Read every value below as a machine-learned estimate of what the stated method would give, not as a calculation or measurement. Some random noise has been added.

This section concerns the interface between Ru(0001) and B-ended aluminium diboride-type ScB2(11-21) containing 1.2e15 Mg atoms per square centimetre (remark: not checked against measurements), whose separation energy per unit area (after relaxation, impurity kept on the side that minimizes the energy) in estimated r2SCAN is about 2.1 J/m2.
The interfacial segregation energy (energy at the preferred interface site, taking the semiconductor interior as zero) obtained with estimated r2SCAN for one In atom in place of a host Si atom at an interface site in the FeB4 (relaxed from COD 1512396)/SiGe(001) stack (remark: an idealized interface) is -1.35 eV.
Density functional theory with estimated HSE06 puts the defect-pair binding energy for substitutional Be on the Si site and As substituting for C side by side in 3C-SiC (remark: all defects neutral) at about 3.2 eV.
Note that the estimated HSE06 pair binding strength (energy by which the neutral pair lies below its separate neutral constituents) for a vacant Ge site adjacent to Nb on the Si sublattice in SiGe is 2.7 eV.
Note that the estimated r2SCAN+rVV10 work of adhesion (energy per area to part the interface into relaxed surfaces, leaving the impurity where the energy is lower) for Sn(100) on tetragonal zirconia-type ZrO2(001) with O at 1.06 monolayer coverage between them (remark: this method failed a lab check: a work of adhesion's change between two substrates) is about 0.8 J/m².
For the Zr_i defect at the plane of contact between NbN and Ge(110) (remark: an idealized interface), estimated r2SCAN gives the segregation energy (final minus initial energy as the dopant leaves the semiconductor interior for the best interface site) as about -3.86 eV.
Note on Pt(001) on TiSi2(001) (C54 structure) with 12.8 atoms of B per square nanometre between them (remark: this method has passed no lab check, and failed one on pairs that react): relaxed work of separation (impurity left on the energetically preferred surface) with estimated r2SCAN+rVV10 is 2.9 J/m².
Applied to an extra Cu atom between lattice sites and the Ge_Mg substitutional defect on neighbouring sites in MgO (Fm-3m) (remark: all defects neutral), estimated HSE06 gives the binding energy as 1.8 eV.
Next is Ta2O5(100) (B-type pentoxide structure) coated with Ta(110), with C at a dose of 7.5e14 cm^-2 at the boundary (remark: this method failed a lab check: a work of adhesion's change between two substrates), where estimated r2SCAN+rVV10 puts the relaxed separation work at about 1.1 J/m2.
The estimated r2SCAN prediction for the segregation energy per atom (most stable interface position minus a position inside the semiconductor) of an interstitial Hf atom at the plane of contact between ScIr2 and SiGe(110) (remark: an idealized interface) is -3.17 eV.
Density functional theory with estimated r2SCAN+rVV10 puts the work of separation (relaxed, with the impurity staying on whichever surface gives the lower energy) for a film of Cu(001) on C-ended tungsten carbide-type WC(0001) with N at a dose of 9.8e14 cm^-2 at the interface (remark: this method has passed no lab check, and failed one on pairs that react) at 2.69 J/m².
The value we adopt for the estimated r2SCAN dopant segregation energy (positive if the dopant prefers the semiconductor interior to every interface site) of a single As atom replacing Si at an interface site in the Nb (bcc)/SiGe(001) stack (remark: an idealized interface) is about -1.2 eV.
